Calculated results with some random noise added

formula; space group; system; functional; remark; result
wurtzite gallium(III) nitride; -; zinc–lithium defect pair (Zn_Ga–Li_Ga); approximate DFT-HSE06; "the host may rearrange around Li_Ga–Zn_Ga(+1); a lower state of Li_Ga–Zn_Ga(+1) may be missing"; pairing energy for (Li_Ga-Zn_Ga)^{1+} from Li_Ga^{1+} + Zn_Ga^{0} (energy cost of separating the pair) 1.18 eV
monoclinic hafnia; -; lithium–calcium defect pair (Li_i–Ca_Hf); approximate DFT-HSE06; -; pairing energy for (Ca_Hf-Li_i)^{1-} from Ca_Hf^{2-} + Li_i^{1+} (energy cost of separating the pair) 1.04 eV
β-gallium(III) oxide; #12; indium–aluminum defect pair (In_Ga–Al_Ga); approximate DFT-HSE06; -; pairing energy for E_F = E_v + E_g/2 (energy cost of separating the pair) 0.22 eV
α-aluminum oxide; #167; nitrogen–chlorine defect pair (N_O–Cl_O); approximate DFT-HSE06; "Cl_O–N_O(+4) may not be converged; the host may rearrange around Cl_O–N_O(+4); N_O(+4) may not be converged"; pairing energy for p-type limit, E_F = E_v (energy cost of separating the pair) -0.65 eV
HfZrO4; Pc; La on Hf's site next to Sc on Hf's site, an ordered alloy; approximate DFT-HSE06; the host may rearrange around La_Hf–Sc_Hf(0); pairing energy for (La_Hf-Sc_Hf)^{0} from La_Hf^{0} + Sc_Hf^{0} (energy cost of separating the pair) 1.19 eV
diamond-cubic germanium; -; tin–antimony defect pair (Sn_Ge–Sb_Ge); approximate DFT-HSE06; -; pairing energy for (Sb_Ge-Sn_Ge)^{1+} from Sb_Ge^{1+} + Sn_Ge^{0} (energy cost of separating the pair) -0.09 eV
4H-SiC; P63mc; C on Si's site next to Si on C's site; approximate DFT-HSE06; -; pairing energy for p-type limit, E_F = E_v (energy cost of separating the pair) 2.85 eV
BN; F-43m; Be on B's site next to C on B's site; approximate DFT-HSE06; -; pairing energy for (Be_B-C_B)^{0} from Be_B^{1-} + C_B^{1+} (energy cost of separating the pair) 0.77 eV
cubic diamond (carbon); -; oxygen–oxygen defect pair (O_C–O_C); approximate DFT-HSE06; -; pairing energy for (O_C-O_C)^{1-} from O_C^{1-} + O_C^{0} (energy cost of separating the pair) 4.85 eV
bixbyite indium(III) oxide; #206; fluorine–germanium defect pair (F_i–Ge_In); approximate DFT-HSE06; "Ge_In–F_i can rearrange into a lower defect; F_i can rearrange into a lower defect"; pairing energy for E_F = E_v + E_g/2 (energy cost of separating the pair) 0.74 eV
InGaZnO4; P2/m; W on In's site next to a vacancy of In, an ordered alloy; approximate DFT-HSE06; the host may rearrange around v_In(0); pairing energy for neutral defects (energy cost of separating the pair) 6.28 eV
diamond cubic Si; Fd-3m; As on Si's site next to As on Si's site; approximate DFT-HSE06; -; pairing energy for (As_Si-As_Si)^{2+} from As_Si^{1+} + As_Si^{1+} (energy cost of separating the pair) -0.53 eV